Machine-learning estimates, not calculations

ML-predicted r²SCAN+rVV10 predicts that an orthorhombic Na2PtO2(011)/orthorhombic CuSbS2(001) junction has an interfacial work of separation of 0.64 J/m^2.
ML-predicted r²SCAN+rVV10 predicts that a tetragonal BiOBr(001)/tetragonal WO3(001) junction has an interfacial work of separation of 0.24 J/m^2.
ML-predicted r²SCAN+rVV10 gives a cubic LaMg(110)/monoclinic NdS2(100) junction (remark: this method failed a lab check: work of separation) an interfacial work of separation of 1.56 J/m^2.
ML-predicted r²SCAN+rVV10 gives Sc(0001) on TiO2(001) (brookite structure) (remark: this method failed a lab check: a work of adhesion's change between two substrates) an interfacial work of separation of 2.88 J/m^2.
ML-predicted r²SCAN+rVV10 predicts that a cubic LaS(100)/cubic Ca3SnO(100) junction (remark: this method failed a lab check: work of separation) has an interfacial work of separation of 0.82 J/m^2.
ML-predicted r²SCAN+rVV10 predicts that I4/m Ba2CaWO6(001) on F-43m SiC(100) has an interfacial work of separation of 3.33 J/m^2.
ML-predicted r²SCAN+rVV10 predicts that a hexagonal Zr(0001)/hexagonal Nb4AlC3(0001) junction has an interfacial work of separation of 4.52 J/m^2.
ML-predicted r²SCAN+rVV10 predicts that I4/mmm In(101) on Cmmm Ta5B6(010) has an interfacial work of separation of 2.37 J/m^2.